VInO3 (#227), (111) face | ML-DFT-r2SCAN | surface energy 1.09 J m⁻²
InAs/Cd0.1875Mg0.8125S0.125Se0.875 on InP(001) | ML-HSE06 + spin-orbit coupling (remark: this method failed a lab check) | CBO (second layer − the first layer) 1.00 eV
BeHgTe2 (#112), Br_Te | ML-DD-RSH-CAM (remark: further charges may be stable) | transition level ε(1+/0) measured from the VBM 1.46 eV
BiP2Se6 (R3) | ML-DFT-HSE06 | estimated band gap 0.00 eV
Sr4Li4Sb3As (#6), neutral V_Li, Li-rich | ML-DFT-r2SCAN | E_form 1.65 eV
Al0.25Ga0.75As0.5625Sb0.4375/InxAl1−xAs (x = 0.6875) heterojunction, pseudomorphic on InP(001) | ML-HSE06 + spin-orbit coupling (remark: this method failed a lab check) | CBO (second layer − the first layer) -0.39 eV
InYSe3 (Ibca), (111) surface | ML-DFT-r2SCAN | ionisation energy 5.89 eV
Tl2S3 (thallic sulfide) (#9) | ML-DFT-r2SCAN | B0 18.2 GPa
Al(111) on a Bi2O3(−101) substrate | ML-r2SCAN+rVV10 with HSE06 band edges | n-SBH 1.08 eV
GaAsSe (#122) | ML-r2SCAN+rVV10 | electron band mass 0.268 m0
amorphous Zn36In26Ga20Hf18 oxide | ML-DFT-r2SCAN (remark: a learned potential made the glass) | low-frequency dielectric constant 15.1
amorphous As52Sc48 oxynitride with 11% N | ML-DFT-r2SCAN (remark: a learned potential made the glass) | formation energy -2.53 eV per atom
TiCaSeO6 (#163) | ML-DFT-r2SCAN | electron band mass 1.18 m0
Mg(0001) on a Ti-terminated CaTiO3(010) substrate | ML-r2SCAN+rVV10 with HSE06 band edges | n-SBH 0.07 eV
Lu3Ga5O12 garnet, Al_Lu | ML-r2SCAN with HSE06 band edges (remark: further charges may be stable) | transition level ε(0/1-) measured from the VBM 5.15 eV
C18H36B20Cu2 (P-1) | ML-r2SCAN+rVV10 | effective hole mass 13.9 m0